Estimates, from a fitted model

For each compound: ML-estimated bulk modulus [gigapascals]; ML-estimated melting temperature [K]
Se24Zr13 is 36 1678
As2Hf is 130 1833
Mn2P12Ti is 120 1274
Co3Hf3N is 210 1858
Ca5F30Mo2Ti3 is 45 1097
CoH2O5P (C2/c) is 69 902
B2H2O13Rb3V3 is 30 894
Ba4CLa2N6 is 61 1427
PbBi2O4 is 34 1086
CrPdO3 (Pm-3m) is 190 1537
Nd3S6Tb is 80 1924
BaAl2(ZrO4)2 is 120 2209
ClNb3O8 is 100 1532
Co2RuSi is 270 1582
Au3Mg7 is 61 1015
Ge3IrNd is 110 1595